Approximate values from a learned model for possibly hypothetical materials (not calculations):

Holmium at the silver position in BaSrAg2Te2F2 (P4mm, tetragonal) (in the growth limit that most favours this defect) was studied in ML-r2SCAN with HSE06 band edges (remark: further charges may be stable), where its defect formation energy with EF halfway between the VBM and CBM equals 3.83 eV.

the RhO2–CdS (000-1) interface was studied in ML-r2SCAN meta-GGA, where its γ_int equals -0.10 J/m^2.

the (1 2 1) CoPtS2 surface (P42/m, tetragonal) was studied in ML-r2SCAN+rVV10, where its ionization energy equals 5.49 eV.

Within ML-r2SCAN+rVV10, Sr (001) deposited on diamond-type C (110) (remark: this method failed a lab check) is found to have a work of separation of 2.61 J/m^2.

Within ML-r2SCAN+rVV10, Au (111) deposited on ZrC (110) (remark: this method failed a lab check) is found to have a work of separation of 3.02 J/m^2.

Within ML-r2SCAN meta-GGA, a neutral calcium vacancy in CaAlNi (P-6m2, hexagonal) (Ca-rich regime) is found to have a ΔEf of 2.43 eV.

amorphous silicon calcium aluminum oxynitride (Ca/(Si+Ca+Al) = 0.25, Al/(Si+Ca+Al) = 0.1, N/(N+O) = 0.59) was studied in ML-r2SCAN with HSE06's shift (remark: a learned potential made the glass; this method failed a lab check), where its predicted Tauc band gap equals 4.87 eV.

Within ML-r2SCAN+rVV10, amorphous Si0.44La0.41P0.15O1.87 (remark: a learned potential made the glass) is found to have a ΔEf of -3.27 eV per atom.

Within ML-r2SCAN+rVV10, HfBeB2 (Pnma, orthorhombic) is found to have a predicted electronic band gap of 0.00 eV.

Within ML-HSE06 hybrid DFT, BiInO2F2 (Pbcm, orthorhombic) is found to have a predicted electronic band gap of 4.14 eV.

Within ML-r2SCAN meta-GGA, Fe5Ge2Mo3N10 (R-3m, rhombohedral) is found to have a bulk modulus K of 229 GPa.

AgCuIn10S16 (P-4m2, tetragonal) was studied in ML-DD-RSH-CAM with spin-orbit coupling, where its predicted electronic band gap equals 1.48 eV.